Task: estimate the ML-r²SCAN, from the Fermi surface result for YRuFe (Pnma).
Answer: average plasma frequency ω_p 2.60 eV

Q: What does ML-r²SCAN and r²SCAN+rVV10 give for orthorhombic C8H8N2 (Pmm2)?
A: The ε_s is 3.69.

Task: estimate the ML-r²SCAN+rVV10 result for monoclinic GeBN2Cl (P21) (at 300 K).
Answer: isotopically pure κ_ph 10.1 W/(m K)

Q: What does ML-HSE06 + SOC give for an InxGa1−xAs (x = 0.375)/AlAs1−xSbx (x = 0.5) heterostructure on a (001) In0.5625Al0.4375As substrate (remark: this method failed a lab check)?
A: The conduction-band edge of AlAs0.5Sb0.5 above that of In0.375Ga0.625As is 0.89 eV.

Q: What does ML-r²SCAN+rVV10 with HSE06 band edges give for monolayer WS2 on Td-MoTe2 (remark: this method failed a lab check)?
A: The Φ_Bn is 0.95 eV.

Task: estimate the ML-GW (G0W0@r²SCAN) result for monoclinic ordered Mg0.5Zn0.5Te (Cm).
Answer: estimated energy band gap 3.15 eV

Q: What does ML-r2SCAN meta-GGA give for Ta6SeMn (Pm-3)?
A: The K_0 is 188 GPa.

Task: estimate the ML-HSE06 hybrid DFT result for Cd3MnS4 (P-43m).
Answer: estimated energy band gap 2.36 eV

Task: estimate the ML-r2SCAN meta-GGA result for a-Mo68Co26B6 (remark: a learned potential made the glass; the modulus is about 15% above a fully relaxed glass's).
Answer: Young's modulus 176 GPa

Task: estimate the ML-r2SCAN meta-GGA result for melt-quenched amorphous 60.5SiO2·23.5Y2O3·16SrO (remark: a learned potential made the glass).
Answer: energy of formation per atom -3.34 eV per atom

Q: What does ML-r2SCAN meta-GGA give for monoclinic Sr2Ba3Ge2N6 (C2/c)?
A: The estimated energy band gap is 1.80 eV.

Task: estimate the ML-HSE06 hybrid DFT result for monoclinic Al2La4O9 (Cm).
Answer: estimated energy band gap 5.56 eV